Machine-learning estimates, not calculations

Within ML-predicted r2SCAN+rVV10, Pd3Te2(021) with an YSi(010) overlayer is found to have a work of separation of 2.74 J m⁻². Within ML-predicted r2SCAN+rVV10, cubic GaN(110) with an YB12(110) overlayer (remark: this method failed a lab check: work of separation) is found to have a work of separation of 3.41 J m⁻². Within ML-predicted r2SCAN+rVV10, I4/mmm In(110) on C2/m Pt3Si(11-1) is found to have a work of separation of 2.46 J m⁻². Within ML-predicted r2SCAN+rVV10, α-W(110) with a K(100) overlayer is found to have a work of separation of 0.91 J m⁻². Within ML-predicted r2SCAN+rVV10, Pm-3m BaSnO3(110) on F-43m CuI(100) is found to have a work of separation of 0.75 J m⁻². Within ML-predicted r2SCAN+rVV10, K2O(110) with a GdGaO3(100) overlayer is found to have a work of separation of 1.45 J m⁻². Pnnm Pd2B(010) on Ccce AuSn4(110) was studied in ML-predicted r2SCAN+rVV10, where its work of separation equals 2.14 J m⁻². Within ML-predicted r2SCAN+rVV10, Ca(111) with an AlB2-type YSi2(10-10) overlayer is found to have a work of separation of 1.8 J m⁻². NiSi2(111) with a Ti2O(10-10) overlayer was studied in ML-predicted r2SCAN+rVV10, where its work of separation equals 3.93 J m⁻². Within ML-predicted r2SCAN+rVV10, I4/mmm SrGa4(112) on Fm-3m Pt(100) is found to have a work of separation of 3.88 J m⁻². Within ML-predicted r2SCAN+rVV10, P-3m1 Ta2C(0001) on Pm-3m SrTiO3(100) (remark: this method failed a lab check: work of separation) is found to have a work of separation of 3.07 J m⁻². Within ML-predicted r2SCAN+rVV10, I4/mmm BaO2(001) on C2/c BiVO4(010) is found to have a work of separation of 0.74 J m⁻². Sn(101) with a PtGe2(010) overlayer was studied in ML-predicted r2SCAN+rVV10, where its work of separation equals 1.56 J m⁻². Nb2C(100) with a LaTe(100) overlayer was studied in ML-predicted r2SCAN+rVV10, where its work of separation equals 1.93 J m⁻². Pm-3m MgAu(110) on Fm-3m LaTe(100) was studied in ML-predicted r2SCAN+rVV10, where its work of separation equals 1.26 J m⁻². P63/mmc Tl(10-11) on Fm-3m Cu(111) was studied in ML-predicted r2SCAN+rVV10, where its work of separation equals 1.77 J m⁻². Within ML-predicted r2SCAN+rVV10, NiS(11-20) with a Ga(111) overlayer is found to have a work of separation of 1.46 J m⁻². P-3m1 TiS2(0001) on P63mc AlN(10-10) was studied in ML-predicted r2SCAN+rVV10, where its work of separation equals 0.8 J m⁻². Fm-3m Ag(111) on Immm K2PtS2(011) was studied in ML-predicted r2SCAN+rVV10 (remark: this method failed a lab check: work of separation), where its work of separation equals 0.57 J m⁻². Within ML-predicted r2SCAN+rVV10, CsPbCl3(100) with a MoP(10-10) overlayer (remark: this method failed a lab check: work of separation) is found to have a work of separation of 0.49 J m⁻². Within ML-predicted r2SCAN+rVV10, SmRh(110) with a V6C5(0001) overlayer is found to have a work of separation of 3.8 J m⁻². Within ML-predicted r2SCAN+rVV10, Be(0001) with an Y2C(0001) overlayer is found to have a work of separation of 2.87 J m⁻². Within ML-predicted r2SCAN+rVV10, Ba3P2O8(0001) with a MgPSe3(0001) overlayer is found to have a work of separation of 0.26 J m⁻². ThGe(100) with a Hf(10-10) overlayer was studied in ML-predicted r2SCAN+rVV10, where its work of separation equals 2.67 J m⁻². Within ML-predicted r2SCAN+rVV10, YbSi2(11-20) with a Pt2Si(101) overlayer is found to have a work of separation of 2.72 J m⁻². Fm-3m Ir(100) on Fm-3m Ac(111) was studied in ML-predicted r2SCAN+rVV10, where its work of separation equals 4.41 J m⁻². Ca3VN3(010) with a PtSe2(0001) overlayer was studied in ML-predicted r2SCAN+rVV10 (remark: this method failed a lab check: work of separation), where its work of separation equals 0.84 J m⁻². Within ML-predicted r2SCAN+rVV10, Zr-terminated CaZrO3(010) covered by Pb(111) (remark: this method failed a lab check: a work of adhesion's change between two substrates) is found to have a work of separation of 0.58 J m⁻². Within ML-predicted r2SCAN+rVV10, Cu(111) on LaGaO3(010) (orthorhombic perovskite structure) (remark: this method failed a lab check: a work of adhesion's change between two substrates) is found to have a work of separation of 1.96 J m⁻². Fm-3m Cu(100) on Cmcm InBr(010) was studied in ML-predicted r2SCAN+rVV10 (remark: this method failed a lab check: work of separation), where its work of separation equals 0.98 J m⁻². Fd-3m YPt2(110) on P42/mnm TaO2(110) was studied in ML-predicted r2SCAN+rVV10, where its work of separation equals 2.15 J m⁻². Nb2Se(100) with a TiRu(100) overlayer was studied in ML-predicted r2SCAN+rVV10, where its work of separation equals 3.17 J m⁻².